These calculated values have been blurred a little, so none is exact.

The approximate r2SCAN functional places the formation energy of a vacancy for diffusion of the Ag_Rh-V_Rh complex in Rh at about 1.94 eV.
The approximate r2SCAN prediction for the formation energy of a vacancy of diffusion of the Ni_Cu-V_Cu complex in Cu is 1.25 eV.
Note that the approximate r2SCAN formation energy of a vacancy for diffusion of the Pt_Rh-V_Rh complex in Rh is 2.2 eV.
Method: approximate r2SCAN; property: formation energy of a vacancy; structure: Ru migration by the vacancy mechanism in Ti (P63/mmc, hcp, on Ti's site, paired with a vacancy of Ti); value: 2.23 eV.
The value we adopt for the approximate r2SCAN formation energy of a vacancy of diffusion of the Ta_Ag-V_Ag complex in Ag (remark: The lowest form has the vacancy as far from the guest as the definition allows, so they may repel, and be kept together only by the definition) is about 0.48 eV.
In the approximate r2SCAN description of vanadium migration by the vacancy mechanism in W (Im-3m, bcc, on W's site, paired with a vacancy of W), the formation energy of a vacancy is 3.58 eV.
Approximate r2SCAN predicts the formation energy of a vacancy for diffusion of the Al_Rh-V_Rh complex in Rh to be 1.62 eV.
Approximate r2SCAN | diffusion of the Si_W-V_W complex in W | formation energy of a vacancy | 3.83 eV
The entry for Ta migration by the vacancy mechanism in Ir (Fm-3m, fcc, on Ir's site, paired with a vacancy of Ir) records the approximate r2SCAN formation energy of a vacancy as 1.87 eV.
Our approximate r2SCAN estimate of the formation energy of a vacancy for diffusion of the Ru_Ta-V_Ta complex in bcc Ta (Im-3m) is 2.95 eV.
The table lists the approximate r2SCAN formation energy of a vacancy for diffusion of the Co_Ru-V_Ru complex in Ru as 2.77 eV.
The approximate r2SCAN data give the formation energy of a vacancy for diffusion of the Zn_Cu-V_Cu complex in Cu as 1.64 eV.
For Ru migration by the vacancy mechanism in Ti (P63/mmc, hcp, on Ti's site, paired with a vacancy of Ti), we find the approximate r2SCAN formation energy of a vacancy to be 2.36 eV.
The approximate r2SCAN functional places the formation energy of a vacancy for Mo migration by the vacancy mechanism in W (Im-3m, bcc, on W's site, paired with a vacancy of W) at about 3.73 eV.
For the formation energy of a vacancy of diffusion of the Mg_Mo-V_Mo complex in Mo, approximate r2SCAN yields about 3.07 eV.
Our approximate r2SCAN estimate of the formation energy of a vacancy for diffusion of the Zn_W-V_W complex in W is 3.6 eV.
For reference, the approximate r2SCAN formation energy of a vacancy for W migration by the vacancy mechanism in Cu (Fm-3m, fcc, on Cu's site, paired with a vacancy of Cu) is about 0.96 eV.
